Machine-learning estimates, not calculations

monoclinic hafnium oxide, yttrium atom occupying a hafnium lattice site next to a vanadium interstitial | estimated HSE06 | binding energy for Fermi level at the host's own trapped hole's level (energy released on pairing): 0.41 eV
4H-SiC, Ti at a Si site beside Ti at a Si site | ML-estimated HSE06 (remark: shallow levels aren't counted) | energy of the 0/-1 transition above the valence band top: 2.85 eV